P-31m BaSb2O6(10-12) on P63/mmc WSe2(0001); ML-r2SCAN+rVV10 (remark: this method failed a lab check); interfacial work of separation 0.3 J/m^2
Mg$_{13}$SnTe$_{7}$Se$_{7}$(12$\bar{3}$8) slab [R3]; ML-r2SCAN; surface formation energy 0.4 J/m^2
MgHg$_{4}$S$_{5}$ [I$\bar{4}$m2], S vacancy (V$_{\mathrm{S}}$); ML-HSE06 (remark: further charges may be stable); ε(+/0) − E$_{v}$ 0.9 eV
amorphous Ge62Zn26Sn12 oxide; ML-r2SCAN+rVV10 (remark: a learned potential made the glass); E-modulus 73 GPa
magnesium (Mg) [P6$_{3}$/mmc], isolated Sb solute atom; ML-r2SCAN; E$_{sol}$ relative to the pure solute element -0.4 eV
Mn$_{3}$Pd on alumina; ML-r2SCAN (remark: a learned potential made the glass); work of adhesion W$_{ad}$ for rigid separation 1.4 J/m^2
amorphous Ti69Al21Mg10 oxynitride with 28% N; ML-HSE06 (remark: a learned potential made the glass); estimated E$_{g}$ including tail states 3.0 eV
LiZr$_{3}$Sc$_{6}$VO$_{18}$ [C2/c], interstitial Se atom (Se$_{\mathrm{i}}$), in the growth that favours it most; ML-r2SCAN with HSE06 band edges (remark: further charges may be stable); formation energy with the Fermi level at midgap 2.4 eV
LiBr·2H$_{2}$O(1 0 $\bar{1}$) slab [P2$_{1}$/c]; ML-r2SCAN+rVV10; surface formation energy 0.3 J/m^2
Al2SnSe2S3 [C2]; ML-r2SCAN+rVV10; valence-band hole effective mass 1.4 m₀
Tc solute in Au at 650 K; ML-r2SCAN; grain boundary segregation free energy -0.1 eV
KCeCl$_{5}$ [C2/c]; ML-HSE06; high-frequency dielectric constant ε$_{∞}$ 3.0
MnCo3P4 [P-1]; ML-r2SCAN; bulk modulus K 181 GPa
Ge$_{2}$MoO$_{7}$(0 1 0) slab [P1], from the bulk band edges; ML-HSE06; ionization potential (IP) 9.6 eV
Sc$_{5}$AuAl$_{2}$ [Pmm2]; ML-r2SCAN; bulk modulus K 78 GPa
K3LaScBiTe6 [P63/mmc]; ML-r2SCAN+rVV10; estimated energy band gap 1.8 eV
W$_{3}$PdSe$_{2}$S$_{6}$ [P3m1], at 300 K; ML-r2SCAN+rVV10; isotope-pure lattice thermal conductivity (LTC) 62 W m-1 K-1
KBaScWO6 [P42/mmc], (112) surface; ML-r2SCAN; surface formation energy 1.2 J/m^2
glassy ZrO$_{2}$-WO$_{3}$-Nb$_{2}$O$_{5}$-Al$_{2}$O$_{3}$ (25.1 mol% WO$_{3}$, 8.6 mol% Nb$_{2}$O$_{5}$ and 5.7 mol% Al$_{2}$O$_{3}$, balance ZrO$_{2}$); ML-r2SCAN+rVV10 (remark: a learned potential made the glass); formation energy -3.1 eV per atom
BaAl$_{2}$Ge [Pnma]; ML-r2SCAN; estimated energy band gap 0.0 eV
La$_{2}$CaY$_{3}$ [P$\bar{4}$m2]; ML-r2SCAN; bulk modulus K 30 GPa
indium(110) [I4/mmm]/Ba$_{3}$As$_{2}$O$_{8}$(0001) [R$\bar{3}$m] junction; ML-r2SCAN+rVV10 (remark: this method failed a lab check); interfacial work of separation 0.4 J/m^2
amorphous Fe48Si25Sc20Al7 oxide; ML-r2SCAN+rVV10 (remark: a learned potential made the glass); E-modulus 93 GPa
amorphous W77Ti12Ta11 oxide; ML-r2SCAN+rVV10 (remark: a learned potential made the glass); mass density ρ$_{m}$ 5.4 g/cc